Estimated by a model fitted to DFT

1. NbIr(100) [P4/mmm] on CoSi2(111) [Fm-3m]: ML-r²SCAN+rVV10 work of separation (WoS) 4.3 J m-2
2. P-3m1 PtSe2(0001) on Pna21 ZnCl2(010): ML-r²SCAN+rVV10 (remark: this method failed a lab check: work of separation) work of separation (WoS) 0.3 J m-2
3. YbIn(100) [Pm-3m] on PtSn(10-10) [P6_3/mmc]: ML-r²SCAN+rVV10 work of separation (WoS) 2 J m-2
4. TiAl3(101) [I4/mmm] on PbO(100) [Pbcm]: ML-r²SCAN+rVV10 (remark: this method failed a lab check: work of separation) work of separation (WoS) 0.8 J m-2
5. W(100) [Im-3m] on MgPd(111) [Pm-3m]: ML-r²SCAN+rVV10 work of separation (WoS) 4 J m-2
6. YbHg(111) [Pm-3m] on ScPdSb(100) [F-43m]: ML-r²SCAN+rVV10 (remark: this method failed a lab check: work of separation) work of separation (WoS) 1.7 J m-2
7. Nb(110) [Im-3m] on W5Si3(100) [I4/mcm]: ML-r²SCAN+rVV10 work of separation (WoS) 3.5 J m-2
8. P-62m Yb3Si5(10-11) on Fm-3m NbN(100): ML-r²SCAN+rVV10 work of separation (WoS) 1.3 J m-2
9. Ni3N(10-11) [P6_322] on W(110) [Im-3m]: ML-r²SCAN+rVV10 work of separation (WoS) 5.1 J m-2
10. Cu(111) [Fm-3m] on MgBr2(0001) [P-3m1]: ML-r²SCAN+rVV10 (remark: this method failed a lab check: work of separation) work of separation (WoS) 0.3 J m-2
11. AgInTe2(110) [I-42d] on CsH(110) [Fm-3m]: ML-r²SCAN+rVV10 work of separation (WoS) 0.9 J m-2
12. Nb3Te(110) [Pm-3n] on CaTe(100) [Fm-3m]: ML-r²SCAN+rVV10 (remark: this method failed a lab check: work of separation) work of separation (WoS) 1.4 J m-2
13. TaN(100) [Fm-3m] on Sr2Nb5O9(001) [P4/mmm]: ML-r²SCAN+rVV10 work of separation (WoS) 1.2 J m-2
14. Zr2Si(001) [I4/mcm] on TaNi2(001) [I4/mmm]: ML-r²SCAN+rVV10 work of separation (WoS) 4.3 J m-2
15. Pna21 LiB3O5(100) on P2/c ScNbO4(110): ML-r²SCAN+rVV10 work of separation (WoS) 1.3 J m-2
16. P-3m1 Ge2As2Te5(0001) on I41/amd CaCrO4(101): ML-r²SCAN+rVV10 work of separation (WoS) 0.3 J m-2
17. Im-3m W(111) on Pm-3m KMgH3(110): ML-r²SCAN+rVV10 (remark: this method failed a lab check: work of separation) work of separation (WoS) 1.9 J m-2
18. Fm-3m TiC(100) on P21/c NdSe2(100): ML-r²SCAN+rVV10 (remark: this method failed a lab check: work of separation) work of separation (WoS) 0.8 J m-2
19. Li(110) [Im-3m] on KPrS2(0001) [R-3m]: ML-r²SCAN+rVV10 (remark: this method failed a lab check: work of separation) work of separation (WoS) 0.4 J m-2
20. LaSF(101) [P4/nmm] on BiOBr(001) [P4/nmm]: ML-r²SCAN+rVV10 work of separation (WoS) 0.5 J m-2
21. Pd(111) [Fm-3m] on Ta2C(10-10) [P-3m1]: ML-r²SCAN+rVV10 work of separation (WoS) 5.5 J m-2
22. Ni5Ge3(110) [C2] on ScS(100) [Fm-3m]: ML-r²SCAN+rVV10 work of separation (WoS) 1.8 J m-2
23. CoGe(100) [C2/m] on TiGe2(111) [Fddd]: ML-r²SCAN+rVV10 work of separation (WoS) 2.7 J m-2
24. YCu5(10-10) [P6/mmm] on Re(0001) [P6_3/mmc]: ML-r²SCAN+rVV10 work of separation (WoS) 3.5 J m-2